Machine-learning estimates, not calculations

ML-estimated r2SCAN+rVV10 run on Pm-3m PrHg(110) on Pbam Ru5Si3(010) finished: work of interfacial separation = 3.43 J m⁻²